Properties predicted by machine learning

ML-r²SCAN+rVV10 predicts that SrCaTe6W3Se4 (C2/c) (at 300 K) has an isochoric heat capacity of 1.3 MJ/(m³ K).
ML-r²SCAN+rVV10 predicts that erniggliite (As2S6SnTl2) (temp. 300 K) has an isochoric heat capacity of 1.5 MJ/(m³ K).